Predictions of a model fitted to DFT for known or invented materials (not calculations)

## TlAgSe [Cmmm, no. 65], (100) slab
ML-r²SCAN results
E_ads(H) from r2SCAN: 1.00 eV

## BeCd7In8As8S8 [P-1, no. 2], sulfur-on-arsenic antisite
ML-r2SCAN+rVV10 with HSE06 band edges results
remark: further charges may be stable
trap level E_t − E_v (+1/0): 0.94 eV

## SrHfO3/SrSnO3 on BaSn0.25Ti0.75O3(001)
an ML model of a dielectric-dependent hybrid with spin–orbit coupling results
remark: this method failed a lab check
electron barrier from SrHfO3 into SrSnO3: -2.24 eV

## SiFe6Sn4 [R-3m, no. 166], Fe_Sn–Sn_Fe double antisite, charge: 0
ML-r²SCAN results
close anti-site pair energy: 2.07 eV